Predictions of a model fitted to DFT for real and hypothetical materials (not first-principles results)

Task: estimate the ML-r2SCAN+U and HSE06 result for Al9Cr4HO20 (No. 66).
Answer: electronic permittivity 3.5

Q: What does ML-HSE06 give for an aluminum-for-titanium substitution in Bi2Ti2O7 (No. 12) (remark: further charges may be stable)?
A: The transition level above valence band (0/-1) is 0.5 eV.

Q: What does ML-r2SCAN give for Sc2Pt5Ga (No. 55)?
A: The plasma frequency is 2.9 eV.

Task: estimate the ML-r2SCAN with HSE06 band edges result for the PdGa–GaN (0001) interface (remark: this method failed a lab check).
Answer: electron barrier 1.2 eV